# Approximate values from a learned model for possibly hypothetical materials (not simulated directly)

Crystal; Space group; System; Functional; Remark; Result
Zr(0001)/1L MoTe2; -; -; ML-r²SCAN+rVV10; -; unrelaxed work of separation W_sep 1.67 J m⁻²
Fe83Si7B10 glass (at.%); -; -; ML-r²SCAN; a learned potential made the glass; mass per unit volume 7.26 g/cc
trigonal CrI2; P-3m1; -; ML-r²SCAN+rVV10; -; estimated band-gap energy 0.39 eV
HfTe2/1L SnO; -; -; ML-r²SCAN+rVV10 with HSE06 band edges; this method failed a lab check; electron injection barrier 2.63 eV
InP/AlSb on AlAs(001); -; -; ML-HSE06 + SOC; this method failed a lab check; valence band offset (InP relative to AlSb) -0.99 eV
tetragonal Co4Sc5Si10; P4/mbm; -; ML-r²SCAN; -; estimated band-gap energy 0.00 eV
amorphous La0.7Al0.3O1.29N0.14 deposited on GaN; -; -; ML-r²SCAN with hybrid band edges; "a learned potential made the glass; this method failed a lab check"; conduction band offset (La0.7Al0.3O1.29N0.14 relative to GaN) 1.66 eV
junction between In0.5625Al0.0625Ga0.375As and In0.9375Ga0.0625As0.1875P0.8125, (001) orientation, at the in-plane lattice constant of InAs; -; -; ML-HSE06 + SOC; this method failed a lab check; conduction band offset (In0.9375Ga0.0625As0.1875P0.8125 relative to In0.5625Al0.0625Ga0.375As) 0.25 eV
monoclinic Pa8Re3STe4; Cm; neutral Re vacancy defect, μ_Re at the Re-rich limit; ML-r²SCAN+rVV10; -; energy of formation 1.92 eV
tetragonal H3MoO7PrS; P43; -; ML-HSE06; 4f levels left out; estimated band-gap energy 3.85 eV
tetragonal AgAlTe2(103) with a cubic Ag(111) overlayer, fit 2; -; -; ML-r²SCAN+rVV10 with HSE06 band edges; this method failed a lab check; electron injection barrier 1.18 eV
BaSr7Ca24Cu8; P4/mmm; (212) surface; ML-r²SCAN; -; chlorine adsorption energy calculated with the r²SCAN functional -3.28 eV
K2LiRhCl6; Fm-3m; (111) surface; ML-r²SCAN; -; specific surface energy 0.22 J m⁻²
tetragonal Bi2Ra3; I-42d; -; ML-r²SCAN+rVV10; -; effective mass of a hole (m*_h) 0.80 m₀
Ag2MoO3(TeO3); F222; -; ML-r²SCAN; -; effective mass of a hole (m*_h) 4.5 m₀
amorphous Ta0.9Ge0.1O2.45 deposited on GaN; -; -; ML-r²SCAN with hybrid band edges; "a learned potential made the glass; this method failed a lab check"; conduction band offset (Ta0.9Ge0.1O2.45 relative to GaN) 1.30 eV
AlSb(001) covered by ScCu; -; -; ML-r²SCAN with HSE06 band edges; this method failed a lab check; electron injection barrier 0.67 eV
triclinic C15H15N5O2; P-1; -; ML-HSE06; -; optical permittivity ε_opt 2.98
orthorhombic C3O16SeZr4; Immm; -; ML-r²SCAN+rVV10; -; formation energy -2.47 eV per atom
amorphous Ge20Se57S23 (at.%); -; -; ML-r²SCAN with HSE06's shift; "a learned potential made the glass; this method failed a lab check"; estimated band gap energy by the Tauc method 1.90 eV
monoclinic F5Nb; Pm; -; ML-r²SCAN+rVV10 and HSE06; -; ε_s 6.27
amorphous Y45Ga43Sr12 oxide; -; -; ML-r²SCAN+rVV10; a learned potential made the glass; mass per unit volume 5.05 g/cc
junction between AlAs1−xPx (x = 0.125) and In0.8125Al0.1875As0.25P0.75, (001) orientation, at the in-plane lattice constant of Al0.75Ga0.25P; -; -; ML-HSE06 + SOC; this method failed a lab check; valence band offset (AlAs0.875P0.125 relative to In0.8125Al0.1875As0.25P0.75) -0.34 eV
BaRa2F6; I4/mmm; -; ML-r²SCAN; -; ε_s 8.3